Rough figures, taken from calculations and perturbed at random

{"formula": "polar orthorhombic HfO2", "case": "diffusion of Hf-site Y via Hf vacancies, 5- charge state", "xc": "approximate DFT-HSE06", "remark": "The r2SCAN search in the smaller supercell gave a path whose top lies 0.7 eV above this path's highest saddle in that same cell; The guest and the vacancy have formal charges of one sign, so they may repel, and be kept together only by the definition", "E_mig along [0 0 1] [eV]": 2.22}
{"formula": "zircon-type ZrSiO4", "case": "Mn interstitial migration, neutral charge state, unpaired electrons: 3", "xc": "approximate DFT-r2SCAN", "E_mig along [0 0 1] [eV]": 0.06}
{"formula": "α-quartz GeO2", "case": "Pd interstitial migration, neutral charge state", "xc": "approximate DFT-r2SCAN", "E_mig along [0 0 1] [eV]": 0.54}
{"formula": "fluorite-type CaF2", "case": "In interstitial migration, 3+ charge state", "xc": "approximate DFT-HSE06", "remark": "r2SCAN's barrier changed by -0.52 eV from the smaller supercell to the larger, so it may not be converged in the cell's size; In r2SCAN a form with the displaced host atom further from the guest, or the host further rearranged, lies up to 0.4 eV below the lowest compact form; The lowest form's or the saddle's largest moves, in the smaller cell and then in HSE06, add up to over 0.8 Å, so HSE06's value is less sure", "migration barrier for 3D diffusion [eV]": 2.29}
{"formula": "diamond-cubic Si", "case": "diffusion of Si-site Ga via Si vacancies, neutral charge state, unpaired electrons: 1", "xc": "approximate DFT-r2SCAN", "migration barrier for 3D diffusion [eV]": 1.13}
{"formula": "zinc-blende ZnSe", "case": "Al interstitial migration, 1+ charge state", "xc": "approximate DFT-r2SCAN", "migration barrier for 3D diffusion [eV]": 0.72}
{"formula": "rock-salt TiN", "case": "diffusion of Ti-site Mn via Ti vacancies", "xc": "approximate DFT-r2SCAN", "migration barrier for 3D diffusion [eV]": 3.56}
{"formula": "diamond-cubic C", "case": "Cl interstitial migration, 1+ charge state", "xc": "approximate DFT-HSE06", "migration barrier for 3D diffusion [eV]": 1.21}
{"formula": "Ga2O3", "sg": "C2/m", "case": "Ca migration by the interstitial mechanism, β-phase, charge +2", "xc": "approximate DFT-r2SCAN", "E_mig along [0 1 0] [eV]": 0.3}
{"formula": "tetragonal SnO", "case": "K interstitial migration, 1+ charge state", "xc": "approximate DFT-r2SCAN", "energy barrier for migration within the (0 0 1) plane [eV]": 0.55}
{"formula": "ordered crystalline ZnGaInO4", "case": "Be interstitial migration, 2+ charge state", "xc": "approximate DFT-HSE06", "E_mig along [0 1 0] [eV]": 1.45}
{"formula": "WC-type TaN", "case": "F interstitial migration", "xc": "approximate DFT-r2SCAN", "remark": "In r2SCAN a form with the displaced host atom further from the guest, or the host further rearranged, lies up to 1.2 eV below the lowest compact form", "E_mig along [0 0 1] [eV]": 3.54}
{"formula": "Sc2O3", "sg": "Ia-3", "case": "Sn migration by the interstitial mechanism, bixbyite, charge 0", "xc": "approximate DFT-r2SCAN", "migration barrier for 3D diffusion [eV]": 2.48}
{"formula": "rutile TiO2", "case": "H interstitial migration, 1+ charge state", "xc": "approximate DFT-r2SCAN", "remark": "The test that the top is a first-order saddle didn't settle", "E_mig along [0 0 1] [eV]": 0.88}
{"formula": "wurtzite ZnO", "case": "La interstitial migration, 3+ charge state", "xc": "approximate DFT-HSE06", "remark": "In r2SCAN a form with the displaced host atom further from the guest, or the host further rearranged, lies up to 0.5 eV below the lowest compact form", "migration barrier for 3D diffusion [eV]": 1.07}
{"formula": "zinc-blende GaP", "case": "diffusion of Ga-site In via Ga vacancies, 3- charge state", "xc": "approximate DFT-r2SCAN", "remark": "The r2SCAN search in 216 sites also met a path whose top is at only about 2.1 eV", "migration barrier for 3D diffusion [eV]": 2.83}
{"formula": "LaAlO3", "sg": "R-3c", "case": "Cl migration by the vacancy mechanism, rhombohedral, on O's site, paired with a vacancy of O, charge +3", "xc": "approximate DFT-r2SCAN", "remark": "The guest and the vacancy have formal charges of one sign, so they may repel, and be kept together only by the definition", "migration barrier for 3D diffusion [eV]": 1.2}
{"formula": "ordered zinc-blende Si0.5Ge0.5", "case": "Cu interstitial migration, 1+ charge state", "xc": "approximate DFT-r2SCAN", "remark": "The lowest form's or the saddle's largest moves, in the smaller cell and then in HSE06, add up to over 0.8 Å, so HSE06's value is less sure", "migration barrier for 3D diffusion [eV]": 0.54}
{"formula": "wurtzite AlN", "case": "diffusion of Al-site La via Al vacancies, 3- charge state", "xc": "approximate DFT-r2SCAN", "energy barrier for migration within the (0 0 1) plane [eV]": 3.35}
{"formula": "SiC", "sg": "P63mc", "case": "B migration by the vacancy mechanism, 4H, on Si's site, paired with a vacancy of Si, charge -2, unpaired electrons: 3", "xc": "approximate DFT-HSE06", "energy barrier for migration within the (0 0 1) plane [eV]": 3.93}
{"formula": "cuprite Cu2O", "case": "In interstitial migration, 1+ charge state", "xc": "approximate DFT-HSE06", "migration barrier for 3D diffusion [eV]": 0.46}
{"formula": "La2O3", "sg": "P-3m1", "case": "Fe migration by the interstitial mechanism, hexagonal, charge +3, unpaired electrons: 5", "xc": "approximate DFT-r2SCAN", "remark": "The lowest form's or the saddle's largest moves, in the smaller cell and then in HSE06, add up to over 0.8 Å, so HSE06's value is less sure", "energy barrier for migration within the (0 0 1) plane [eV]": 0.66}
{"formula": "In2O3", "sg": "Ia-3", "case": "Cu migration by the interstitial mechanism, bixbyite, charge +2, unpaired electrons: 1", "xc": "approximate DFT-r2SCAN", "migration barrier for 3D diffusion [eV]": 0.43}
{"formula": "ordered ferroelectric Hf0.5Zr0.5O2", "case": "Si interstitial migration, 4+ charge state", "xc": "approximate DFT-r2SCAN", "E_mig along [1 0 0] [eV]": 2.27}
{"formula": "wurtzite GaN", "case": "diffusion of Ga-site Ge via Ga vacancies, 2- charge state", "xc": "approximate DFT-r2SCAN", "energy barrier for migration within the (0 0 1) plane [eV]": 2.75}
{"formula": "zinc-blende AlAs", "case": "Sb interstitial migration, 1+ charge state", "xc": "approximate DFT-HSE06", "migration barrier for 3D diffusion [eV]": 1.35}
{"formula": "β-Si3N4", "case": "As interstitial migration, 1- charge state", "xc": "approximate DFT-HSE06", "E_mig along [0 0 1] [eV]": 1.28}
{"formula": "WS2", "sg": "P63/mmc", "case": "Ni migration by the interstitial mechanism, bulk 2H, charge 0", "xc": "approximate DFT-r2SCAN", "energy barrier for migration within the (0 0 1) plane [eV]": 1.01}
{"formula": "tetragonal ZrO2", "case": "diffusion of O-site F via O vacancies, 1+ charge state", "xc": "approximate DFT-r2SCAN", "remark": "At the highest saddle the closed shell isn't the lowest electronic state", "energy barrier for migration within the (0 0 1) plane [eV]": 1.58}
{"formula": "tetragonal TiSrO3", "case": "In interstitial migration, 3+ charge state", "xc": "approximate DFT-HSE06", "migration barrier for 3D diffusion [eV]": 0.38}
{"formula": "zinc-blende BAs", "case": "vanadium interstitial migration, neutral charge state, unpaired electrons: 1", "xc": "approximate DFT-r2SCAN", "remark": "If the spin changes on the way, to 3 unpaired electrons, the barrier in r2SCAN could be as low as 2.75 eV; If the spin changes on the way, to 3 unpaired electrons, the barrier in HSE06 could be as low as 2.60 eV", "migration barrier for 3D diffusion [eV]": 3.29}
{"formula": "orthorhombic YF3", "case": "Zn interstitial migration, neutral charge state", "xc": "approximate DFT-r2SCAN", "E_mig along [0 1 0] [eV]": 0.64}